Machine-learning estimates, not calculations

At the estimated HSE06 level, the S_O-Ni_i complex in monoclinic HfO2 (P21/c) (remark: shallow levels aren't counted) shows a position of the +4/+2 level above the VBM of 1.53 eV.